In0.6875Ga0.3125As0.875Sb0.125/AlAs1−xSbx (x = 0.1875) on a (001) GaSb substrate; ML-HSE06+SOC (remark: this method failed a lab check); E_v(In0.6875Ga0.3125As0.875Sb0.125) - E_v(AlAs0.8125Sb0.1875): 0.2 eV
In0.5Al0.1875Ga0.3125As/InxGa1−xAs (x = 0.0625) on a (001) GaAs substrate; ML-HSE06+SOC (remark: this method failed a lab check); E_v(In0.5Al0.1875Ga0.3125As) - E_v(In0.0625Ga0.9375As): 0.0 eV